Task: estimate the ML-HSE06 hybrid DFT result for Zr on Sr's site in SrZr4(TaO4)6 in R-3 (remark: further charges may be stable).
Answer: (1+/0) defect level above the top of the valence band 4.7 eV